Estimates for ideal, clean interfaces

| Crystal | Method | Remark | Work of separation [J/m2] |
|---|---|---|---|
| orthorhombic CrB(010) on cubic BaSnO3(100) | ML-r²SCAN+rVV10 | this method failed a lab check: work of separation | 3.64 |
| hexagonal MgB2(0001) on rhombohedral NaHoS2(0001) | ML-r²SCAN+rVV10 | this method failed a lab check: work of separation | 0.66 |
| rhombohedral PdCoO2(0001) on orthorhombic As2O5(101) | ML-r²SCAN+rVV10 | this method failed a lab check: work of separation | 2.45 |
| monoclinic ZrTe3(10-1) on L10 NbIr(110) | ML-r²SCAN+rVV10 | - | 2.56 |
| palmierite-type Ba3V2O8(01-12) on orthorhombic SrCO3(001) | ML-r²SCAN+rVV10 | - | 0.85 |
| cubic SrSe(100) on rock-salt KI(100) | ML-r²SCAN+rVV10 | - | 0.23 |
| orthorhombic Pd7Se4(010) on hexagonal LiPd(0001) | ML-r²SCAN+rVV10 | - | 2.48 |
| orthorhombic Ta3N5(001) on orthorhombic P(010) | ML-r²SCAN+rVV10 | - | 0.51 |
| rutile RuO2(100) on cubic LaH2(111) | ML-r²SCAN+rVV10 | - | 4.43 |
| Fm-3m Au(111) on Pm-3m HoTl(110) | ML-r²SCAN+rVV10 | - | 2.53 |
| Fm-3m Ac(100) on I4/mmm Sr3Ti2O7(001) | ML-r²SCAN+rVV10 | this method failed a lab check: work of separation | 1.47 |
| Pm-3m HfRu(100) on P42/mnm IrO2(100) | ML-r²SCAN+rVV10 | - | 5.83 |